Compound  Space group  Case  Theory  Remark  Result
AsPSiZn  Cc  Al atom occupying a Si lattice site, at the allowed chemical potentials that minimize its formation energy  ML-r²SCAN with HSE06 band edges  further charges may be stable  formation energy ΔEf with the Fermi level at the center of the bandgap 0.0 eV
a-Ge–Si–Te (28 at.% Ge, 44 at.% Si and 28 at.% Te)  -  -  ML-r²SCAN+rVV10  a learned potential made the glass  volumetric mass density 4.3 g/cm³
In0.9375Al0.0625P/GaAs0.5625Sb0.4375 on AlAs0.8125Sb0.1875(001)  -  -  ML-HSE06+SOC  this method failed a lab check  conduction band offset Ec(GaAs0.5625Sb0.4375) − Ec(In0.9375Al0.0625P) 0.1 eV
intermetallic CuAg8Co2  C2/m  -  ML-r2SCAN meta-GGA  -  Drude plasma energy ħΩ_p 5.1 eV
MoSeS  R3m  Pm on Mo's site, in the growth that favours it most  ML-r²SCAN+rVV10 with HSE06 band edges  further charges may be stable  formation energy ΔEf with the Fermi level at the center of the bandgap 4.2 eV
(001)-oriented Ag2GeK2Te4 surface  Fmm2  -  ML-r²SCAN+rVV10  -  ionisation energy 3.4 eV
rubidium silver hydride Rb2AgH7  C2/m  -  ML-HSE06 hybrid DFT  -  estimated bandgap energy 3.8 eV
Hf5C4N  I-42m  neutral N vacancy, N-rich  ML-r2SCAN meta-GGA  -  ΔEf 3.6 eV
a-Zr0.6Sn0.4O2 on a GaN substrate  -  -  ML-r²SCAN with hybrid band edges  a learned potential made the glass; this method failed a lab check  conduction band offset Ec(Zr0.6Sn0.4O2) − Ec(GaN) 0.2 eV
Sn(100) on PbF2(111) (fluorite structure)  -  -  ML-r²SCAN+rVV10  this method failed a lab check  work of interfacial separation per unit area 0.4 J m⁻²
Cs2O6P2Sr  P-3m1  interstitial P (P_i) diffusion, ion charge: 2, path: the easiest  ML-HSE06 on a learned potential's paths  -  barrier height for migration 1.0 eV
Zr3Te(100)/Mg3Nb6O11(0001) interface  -  -  ML-r²SCAN+rVV10  this method failed a lab check  interface separation energy 2.5 J m⁻²
a-HfAlScTaOx (Hf:Al:Sc:Ta = 37:31:17:15)  -  -  ML-r²SCAN+rVV10  a learned potential made the glass  elastic modulus 140 GPa
junction between GaSb and AlGaSb (Al fraction 0.375) on a (001) InP substrate  -  -  ML-HSE06+SOC  this method failed a lab check  valence band offset Ev(GaSb) − Ev(Al0.375Ga0.625Sb) 0.2 eV
Cl2Cs2I4Se  I4/mmm  -  ML-HSE06 hybrid DFT  -  estimated bandgap energy 1.8 eV
Au3In deposited on CdTe(001)  -  -  ML-r2SCAN meta-GGA  -  interface energy per unit area 0.4 J m⁻²
F8LaLiLuNa  Cm  -  ML-r²SCAN+rVV10  -  shear modulus 34 GPa
Sr2Pd2Sn  C2/c  -  ML-r2SCAN meta-GGA  -  formation energy per atom -0.8 eV/atom
Ti6RuZn5  R3m  -  ML-r²SCAN+rVV10  -  formation energy per atom -0.3 eV/atom
Ti3VGa2  Cmcm  -  ML-r2SCAN meta-GGA  -  shear modulus 68 GPa
intermetallic Zr2Fe17  P6_3/mmc  -  ML-r2SCAN meta-GGA  -  Drude plasma energy ħΩ_p 3.1 eV
C13H10P2O6S  P-1  -  ML-r²SCAN+rVV10  -  formation energy per atom -0.4 eV/atom
Ba3Cl2Ge2In2  P6_3/mmc  -  ML-r²SCAN+rVV10  -  bulk elastic modulus 37 GPa
Ag2In2STe3  C2  Ir atom occupying an In lattice site  ML-r²SCAN+rVV10 with HSE06 band edges  further charges may be stable  trap level Et − Ev (−1/0) 0.7 eV